These notes report only estimates from a machine-learned model of what the named methods would give, not calculations or measurements. Some random noise has been added.

The short answer is that the ML-predicted HSE06 binding energy (separated minus paired, all defects neutral) for a defect pair in HfO2 (P21/c) with one Ag atom in place of a host Hf atom next to an extra Ni atom between lattice sites is 5.4 eV.
Estimated defect binding energy (pair and separate parts all uncharged, positive means bound) for the nearest-neighbour pair of a single Ni adatom and substitutional Ta on the Mo site in monolayer MoS2 (ML-predicted HSE06): about 1.70 eV.
For a complex of the O vacancy and As occupying one O site at nearest-neighbour separation in cuprite Cu2O (remark: all defects neutral), the ML-predicted HSE06 defect-defect binding energy is about 1.3 eV.
With ML-predicted HSE06, the neutral binding energy (referenced to the two isolated neutral defects, positive if pairing is favoured) for monolayer MoTe2 containing one F atom in place of a host Mo atom and a single Ni adatom as nearest neighbours is 2.9 eV.
For reference, the ML-predicted HSE06 defect binding energy (pair and separate parts all uncharged, positive means bound) for the P_O substitutional defect and the Na_i defect in adjacent positions in the rhombohedral LaAlO3 lattice is 3.59 eV.
ML-predicted HSE06 predicts the pair binding energy for one Sb atom in place of a host O atom as a nearest neighbour of the Na interstitial in α-Al2O3 (remark: all defects neutral) to be about 3.75 eV.
Going by ML-predicted HSE06, the binding energy (neutral pair relative to its separate neutral parts, positive if bound) for the Ni interstitial and H on the O sublattice side by side in anatase TiO2 should be 2.04 eV.
